hexagonal Si$_{3}$N$_{4}$(10$\bar{1}$0) deposited on rhombohedral CrGeTe$_{3}$(0001)
functional: ML-r²SCAN+rVV10 with HSE06 band edges
valence band offset E$_{v}$(Si$_{3}$N$_{4}$) − E$_{v}$(CrGeTe$_{3}$): -1.30 eV

orthorhombic SrZnO$_{2}$(001) deposited on cubic SrTiO$_{3}$(110)
functional: ML-r²SCAN+rVV10 with HSE06 band edges
valence band offset E$_{v}$(SrZnO$_{2}$) − E$_{v}$(SrTiO$_{3}$): 0.13 eV

F-43m ZnTe(100) on C2/m SrBi2O4(100)
functional: ML-r²SCAN+rVV10 with HSE06 band edges
valence band offset E$_{v}$(ZnTe) − E$_{v}$(SrBi$_{2}$O$_{4}$): 2.09 eV

tetragonal BiOBr(001) deposited on cubic CdSe(110)
functional: ML-r²SCAN+rVV10 with HSE06 band edges
valence band offset E$_{v}$(BiOBr) − E$_{v}$(CdSe): -1.81 eV

orthorhombic FeSe$_{2}$(101) deposited on tetragonal BaSrTi$_{2}$O$_{6}$(110) [perovskite (100)]
functional: ML-r²SCAN+rVV10 with HSE06 band edges
valence band offset E$_{v}$(FeSe$_{2}$) − E$_{v}$(BaSrTi$_{2}$O$_{6}$): 1.32 eV

orthorhombic BeSiN$_{2}$(010) deposited on monoclinic Lu$_{2}$WO$_{6}$(100)
functional: ML-r²SCAN+rVV10 with HSE06 band edges
valence band offset E$_{v}$(BeSiN$_{2}$) − E$_{v}$(Lu$_{2}$WO$_{6}$): 1.85 eV

rhombohedral Ba$_{2}$BiSbO$_{6}$(10$\bar{1}$4) deposited on cubic AlAs(110)
functional: ML-r²SCAN+rVV10 with HSE06 band edges
valence band offset E$_{v}$(Ba$_{2}$BiSbO$_{6}$) − E$_{v}$(AlAs): -1.06 eV

monoclinic InTaO$_{4}$(010) deposited on orthorhombic GdAlO$_{3}$(110)
functional: ML-r²SCAN+rVV10 with HSE06 band edges
remark: 4f levels left out
valence band offset E$_{v}$(InTaO$_{4}$) − E$_{v}$(GdAlO$_{3}$): -0.20 eV

cubic Si(100) deposited on tetragonal CuBS$_{2}$(101)
functional: ML-r²SCAN+rVV10 with HSE06 band edges
valence band offset E$_{v}$(Si) − E$_{v}$(CuBS$_{2}$): 0.73 eV

C2/m As2Te3(001) on P21/m ZrS3(001)
functional: ML-r²SCAN+rVV10 with HSE06 band edges
valence band offset E$_{v}$(As$_{2}$Te$_{3}$) − E$_{v}$(ZrS$_{3}$): 1.66 eV

P-3m1 Hf2N2S(0001) on P63/mmc K3Bi(0001)
functional: ML-r²SCAN+rVV10 with HSE06 band edges
valence band offset E$_{v}$(Hf$_{2}$N$_{2}$S) − E$_{v}$(K$_{3}$Bi): -1.75 eV

cubic KF(100) deposited on orthorhombic Si$_{2}$CN$_{4}$(100)
functional: ML-r²SCAN+rVV10 with HSE06 band edges
valence band offset E$_{v}$(KF) − E$_{v}$(Si$_{2}$CN$_{4}$): -2.36 eV

tetragonal AlInP$_{2}$(112) [zincblende (110)] deposited on cubic BaSnO$_{3}$(110), coincidence cell 3
functional: ML-r²SCAN+rVV10 with HSE06 band edges
valence band offset E$_{v}$(AlInP$_{2}$) − E$_{v}$(BaSnO$_{3}$): 2.76 eV

tetragonal MgF$_{2}$(100) deposited on cubic SrO(100)
functional: ML-r²SCAN+rVV10 with HSE06 band edges
valence band offset E$_{v}$(MgF$_{2}$) − E$_{v}$(SrO): -5.85 eV

orthorhombic Sr$_{3}$As$_{4}$(010) deposited on rhombohedral ZnSnF$_{6}$(11$\bar{2}$0)
functional: ML-r²SCAN+rVV10 with HSE06 band edges
valence band offset E$_{v}$(Sr$_{3}$As$_{4}$) − E$_{v}$(ZnSnF$_{6}$): 5.77 eV

rhombohedral NaInSe$_{2}$(10$\bar{1}$4) deposited on orthorhombic SrSnO$_{3}$(010)
functional: ML-r²SCAN+rVV10 with HSE06 band edges
valence band offset E$_{v}$(NaInSe$_{2}$) − E$_{v}$(SrSnO$_{3}$): 1.64 eV

rhombohedral NaYS$_{2}$(0001) deposited on rhombohedral RbLaSe$_{2}$(10$\bar{1}$4)
functional: ML-r²SCAN+rVV10 with HSE06 band edges
valence band offset E$_{v}$(NaYS$_{2}$) − E$_{v}$(RbLaSe$_{2}$): -0.42 eV

Pnma CaZrO3(100) on P4/nmm LaOF(100)
functional: ML-r²SCAN+rVV10 with HSE06 band edges
valence band offset E$_{v}$(CaZrO$_{3}$) − E$_{v}$(LaOF): -0.34 eV

tetragonal SrTiN$_{2}$(001) deposited on rhombohedral Sr$_{2}$NBr(10$\bar{1}$4)
functional: ML-r²SCAN+rVV10 with HSE06 band edges
valence band offset E$_{v}$(SrTiN$_{2}$) − E$_{v}$(Sr$_{2}$NBr): 0.22 eV

Pmn21 Ag3PS4(100) on R-3m RbYS2(0001)
functional: ML-r²SCAN+rVV10 with HSE06 band edges
valence band offset E$_{v}$(Ag$_{3}$PS$_{4}$) − E$_{v}$(RbYS$_{2}$): -1.39 eV

F-43m InSb(100) on F-43m GaN(100)
functional: ML-r²SCAN+rVV10 with HSE06 band edges
valence band offset E$_{v}$(InSb) − E$_{v}$(GaN): 1.93 eV

Fm-3m BaTe(100) on Pmna PdP2O6(010)
functional: ML-r²SCAN+rVV10 with HSE06 band edges
valence band offset E$_{v}$(BaTe) − E$_{v}$(PdP$_{2}$O$_{6}$): 2.30 eV

cubic NiO(100) deposited on cubic InP(110)
functional: ML-r²SCAN+rVV10 with HSE06 band edges
valence band offset E$_{v}$(NiO) − E$_{v}$(InP): -0.49 eV

P-4m2 InGaSb2(001) [zincblende (100)] on Cmc21 K2Se3(010)
functional: ML-r²SCAN+rVV10 with HSE06 band edges
valence band offset E$_{v}$(InGaSb$_{2}$) − E$_{v}$(K$_{2}$Se$_{3}$): 1.33 eV